Estimates from a network trained on simulations for known or invented materials:

Calculations on Tm₂Ta₃Si₄ (P6₃/mmc, No. 194) with ML-GGA-PBEsol yield a formation energy of -0.7 eV per atom.

Calculations on Tl₂PtAs₄S₈ (P1̄, No. 2) with ML-r2SCAN+rVV10 yield a formation energy of -0.3 eV per atom.

Calculations on Cu₂GaTe₃ (Cc, No. 9) with ML-HSE06+D3 yield a formation energy of -0.3 eV per atom.

With ML-r2SCAN+rVV10, we obtain for KLaCl₄ (P4/nbm, No. 125) a formation energy of -2.7 eV per atom.

Calculations on CaGaAl₆ (Cmmm, No. 65) with ML-r²SCAN yield a formation energy of -0.1 eV per atom.

Calculations on In7Zn24TiN32 (P-43m) with ML-r2SCANh yield a formation energy of 0.0 eV per atom.

With ML-r2SCAN+rVV10, we obtain for K₂BaThS₄ (P2/m, No. 10) a formation energy of -2.1 eV per atom.

With ML-r2SCAN+U, we obtain for RbCeTiO₄ (P3, No. 143) a formation energy of -3.2 eV per atom.

Calculations on YHf₁₁ (P6/mmm, No. 191) with ML-r²SCAN yield a formation energy of 0.1 eV per atom.

Calculations on CsLa(HfO₃)₂ (C2/c, No. 15) with ML-r²SCAN yield a formation energy of -3.4 eV per atom.

With ML-r²SCAN, we obtain for Sc₄In₈Si₃BiSb₂S₆ (P2/m, No. 10) a formation energy of -0.8 eV per atom.

Calculations on Ag4Cd2Al3 (R-3m) with ML-r²SCAN yield a formation energy of 0.0 eV per atom.

With ML-r2SCAN+rVV10, we obtain for ZnBi₂ (Pnnm, No. 58) a formation energy of 0.1 eV per atom.

Calculations on Nb4ReAl3 (I4/mcm) with ML-r²SCAN yield a formation energy of -0.4 eV per atom.

Calculations on Cu6CoSnS8 (F-43m) with ML-r²SCAN yield a formation energy of -0.4 eV per atom.

Calculations on Sr5Ta2O10 (Ama2) with ML-r²SCAN yield a formation energy of -3.2 eV per atom.